| compound | symmetry | method | result |
|---|---|---|---|
| Mg<sub>4</sub>GeGa<sub>15</sub> | P4/mmm | ML-DFT (r2SCAN) | intensity reflection coefficient at 633 nm 90.2 % |
| Zn<sub>3</sub>Hf<sub>2</sub> | Cmcm | ML-DFT (r2SCAN) | real relative permittivity (n² − k²) at 633 nm -0.9 |